# Estimates from a network trained on simulations for possibly hypothetical materials

We ran ML-HSE06 on CaCuCrSe₃ in P2₁/m and found that its predicted band gap is 0.94 eV.
When C7H5CdN3S2 in P21/c is calculated with ML-DD-r²SCANH with spin-orbit coupling, the predicted band gap is 4.91 eV.
When CsRbHgTiSe4 in I222 is calculated with ML-HSE06, the predicted band gap is 2.59 eV.
When Cs₂Au₂Sn in P4̄m2 is calculated with ML-HSE06, the predicted band gap is 0.43 eV.
We ran ML-HSE06 on FrNaInIrPb₄Cl₁₂ in P1 and found that its predicted band gap is 3.22 eV.
When Ti4Mn2N in Fd-3m is calculated with ML-HSE06, the predicted band gap is 0.00 eV.
When Cu2SiSe2Te in Cmc21 is calculated with ML-GW (G₀W₀@r²SCAN), the predicted band gap is 1.09 eV.
We ran ML-HSE06 on Pb₅Bi₂S₈ in P3̄m1 and found that its predicted band gap is 0.92 eV.
When RbTlBr4 in I41/a is calculated with ML-DD-r²SCANH with spin-orbit coupling, the predicted band gap is 4.03 eV.
When Y₃AcRh₄Sn₄ in P4̄3m is calculated with ML-HSE06, the predicted band gap is 0.00 eV.
When LaY2ZrN4 in P2/m is calculated with ML-HSE06, the predicted band gap is 0.00 eV.
We ran ML-DD-RSH-CAM with spin-orbit coupling on KRbNpTl₃S₆ in C2/m and found that its predicted band gap is 1.40 eV.
We ran ML-HSE06 on TiZrI8 in P-1 and found that its predicted band gap is 1.90 eV.
We ran ML-HSE06 on CaLa₂YS₄ in P2/m and found that its predicted band gap is 0.00 eV.
When YNbON2 in Pmc21 is calculated with ML-HSE06, the predicted band gap is 2.56 eV.
When Ba₂SnP₂PdO₉ in P2₁/c is calculated with ML-HSE06, the predicted band gap is 3.10 eV.